Surrogate-model predictions for known or invented materials

We ran ML-HSEsol on Zn₈Mg₂₄Te₃₁Se in R3m and found that its predicted band gap is 2.6 eV.